Values estimated by a neural network (not simulated directly).

Crystal & Space group & Functional & Result \\
\hline
Y4TiZn2Ga & R-3m & ML-r²SCAN & stiffness coefficient c44 36 GPa \\
tetragonal MnAsF4 & I4_1/amd & ML-r2SCAN+U and HSE06 & ionic dielectric constant 15 \\
triclinic CuWF6(011) & P-1 & ML-r2SCAN+U & predicted surface band gap 0.8 eV \\
tetragonal NaAgO2 & P4/mmm & ML-r²SCAN & mdh* 3.2 m_e \\